Task: estimate the ML-r²SCAN result for the gallium hafnium oxide Ga₂HfO₅ (space group Cmcm) (for T = 300 K).
Answer: isotopically pure lattice thermal conductivity 3.12 W/(m K)